Estimates, from a fitted model

For each compound: ML-estimated enthalpy of formation [eV/atom]; ML-estimated bulk modulus B [GPa]; ML-estimated volume per atom [Å³ per atom]; ML-estimated melting point [K]
CsHo(WO4)2 | -2.71 104 14.15 1598
Ti3Ni2O8 | -2.65 179 10.37 1902
LiAsI6 | -0.38 10.7 37.6 441
EuOF | -3.81 132 13.79 2060
CsF4Y | -3.98 42.5 18.49 1190
BaB2(SO3)4 | -1.92 24.0 14.26 729
CoNiW | -0.04 265 12.27 1721
BaMn13 | 0.00 89 14.83 1451